Estimated by a model fitted to DFT

We ran ML-estimated r2SCAN+rVV10 on a Sr₂SnS₄(010)/KI(110) stack and found that its work of interfacial separation is 0.36 J/m^2. When a Pt₂B(0001)/AlN(101̄0) stack is calculated with ML-estimated r2SCAN+rVV10 (remark: this method failed a lab check: work of separation), the work of interfacial separation is 2.61 J/m^2. When a PtCoO₂(0001)/CaCO₃(101̄1) stack is calculated with ML-estimated r2SCAN+rVV10 (remark: this method failed a lab check: work of separation), the work of interfacial separation is 1.54 J/m^2. When Fd-3m ZrMo2(100) on I-4 Cu2ZnSnS4(100) is calculated with ML-estimated r2SCAN+rVV10 (remark: this method failed a lab check: work of separation), the work of interfacial separation is 3.76 J/m^2. When a MoB₂(101̄1)/BiF₃(100) stack is calculated with ML-estimated r2SCAN+rVV10 (remark: this method failed a lab check: work of separation), the work of interfacial separation is 1.76 J/m^2. When a Ta₅Si₃(101)/Ge₂ON₂(100) stack is calculated with ML-estimated r2SCAN+rVV10 (remark: this method failed a lab check: work of separation), the work of interfacial separation is 3.59 J/m^2. When a SiS₂(100)/GdScO₃(110) stack is calculated with ML-estimated r2SCAN+rVV10, the work of interfacial separation is 0.38 J/m^2. We ran ML-estimated r2SCAN+rVV10 on a TaAs(103)/CuInS₂(110) stack (remark: this method failed a lab check: work of separation) and found that its work of interfacial separation is 0.72 J/m^2. When a Ni(100)/SiC₂N₄(100) stack is calculated with ML-estimated r2SCAN+rVV10 (remark: this method failed a lab check: work of separation), the work of interfacial separation is 1.75 J/m^2. We ran ML-estimated r2SCAN+rVV10 on the Ti₂N(101)–Sn(100) interface (remark: this method has passed no lab check, and failed one on pairs that react) and found that its work of separation (WoS) is 2.51 J/m^2. When the zinc blende-type BN(110)–Sb(0001) interface is calculated with ML-estimated r2SCAN+rVV10 (remark: this method failed its lab check), the work of separation (WoS) is 0.46 J/m^2. When a Cu₂SiS₃(010)/Sr₂GeSe₄(100) stack is calculated with ML-estimated r2SCAN+rVV10, the work of interfacial separation is 0.79 J/m^2. When a V₂AlC(0001)/Y₂C(101̄4) stack is calculated with ML-estimated r2SCAN+rVV10, the work of interfacial separation is 2.95 J/m^2. We ran ML-estimated r2SCAN+rVV10 on Pt(111) on LaAlO3(11−20) (rhombohedral perovskite structure) (remark: this method failed a lab check: a work of adhesion's change between two substrates) and found that its work of separation (WoS) is 1.29 J/m^2. We ran ML-estimated r2SCAN+rVV10 on the Nb-terminated Nb₂AlC(0001)–Cd(0001) interface (remark: this method has passed no lab check, and failed one on pairs that react) and found that its work of separation (WoS) is 3.26 J/m^2. When Pbcn FeAl3Si2(100) on Fm-3m Pd(100) is calculated with ML-estimated r2SCAN+rVV10, the work of interfacial separation is 4.53 J/m^2.